Rough figures, taken from calculations and perturbed at random.

For reference, the approximate PBE0 metastable (2+/+) thermodynamic transition level above the valence band edge for the N_i-F_O associate in monoclinic HfO2 (P21/c) (remark: F_O–N_i can rearrange into a lower defect) is about 2.59 eV.
At the approximate HSE06 level, the pairing energy (positive = bound) for E_F = E_v + E_g/2 for the P_S-P_S associate in 2H-MoS2 (remark: P_S–P_S(-2) has its parts in two layers) is -0.10 eV.
The approximate HSE06 result for the energy of the highest saddle point for an impurity jump of the Zr–vacancy pair moving on the In sublattice in bixbyite In2O3 (doubly negative) is about 2.70 eV.
In approximate HSE06+SOC, the valence band offset ΔE_v (positive if lower in the second layer) associated with the InAs–AlAs1−xSbx (x = 0.75) heterointerface, pseudomorphic on AlAs0.25Sb0.75(001) is about -0.06 eV.
The approximate r2SCAN number for the E_rel (substitutional, Ge atomic layer 2, main interface site = 0) of B substituting for Ge or Si at the Ge/Si(110) heterointerface (1.59×10¹⁴ cm⁻²) is about 0.0 eV.
